Surrogate-model predictions for real and hypothetical materials:

Task: estimate the ML-HSE06 result for C₁₃H₁₀I₂N₂O (space group P2₁2₁2₁).
Answer: predicted energy band gap 3.55 eV

Task: estimate the ML-HSE06 result for RbDy₃HfB₃AsO₁₄ (space group C2/c) (remark: 4f levels left out).
Answer: predicted energy band gap 5.67 eV

Q: What does ML-HSE06 give for LiIn₂AgTe₂S₂ (space group P2₁)?
A: The predicted energy band gap is 1.87 eV.

Task: estimate the ML-HSE06 result for NaMg₂AlS₄ (space group Pc).
Answer: predicted energy band gap 4.65 eV

Task: estimate the ML-HSE06+D3 result for NaP5 (space group Pna21).
Answer: predicted energy band gap 2.07 eV

Task: estimate the ML-HSE06 result for HfNb(PO₄)₃ (space group R3c).
Answer: predicted energy band gap 4.70 eV

Task: estimate the ML-HSE06 result for Rb₆H₅Cl (space group C2/m).
Answer: predicted energy band gap 4.34 eV

Q: What does ML-HSE06 give for ZnInSnBr₅ (space group C2/c)?
A: The predicted energy band gap is 3.19 eV.

Task: estimate the ML-HSE06 result for RaHfS₃ (space group I4/mcm).
Answer: predicted energy band gap 1.68 eV

Q: What does ML-G0W0 with spin-orbit coupling give for LiBaNpTe3 (space group Cmcm)?
A: The predicted energy band gap is 1.34 eV.

Task: estimate the ML-HSE06 result for Fe₂Cu(SO₄)₂(TeO₃)₂ (space group P1̄).
Answer: predicted energy band gap 3.59 eV

Q: What does ML-GW (G₀W₀@r²SCAN) give for HgY₂F₈ (space group P4/mcc)?
A: The predicted energy band gap is 7.07 eV.

Q: What does ML-HSE06 give for Ba₂BeGeF₄ (space group Cmce)?
A: The predicted energy band gap is 0.65 eV.

Task: estimate the ML-HSE06 result for HoScO2 (space group P-4m2) (remark: 4f levels left out).
Answer: predicted energy band gap 0.00 eV

Task: estimate the ML-HSE06 result for Nb₂CSe₂ (space group R3̄m).
Answer: predicted energy band gap 0.00 eV

Task: estimate the ML-HSE06 result for RbTlCdSe₃ (space group Cmcm).
Answer: predicted energy band gap 1.14 eV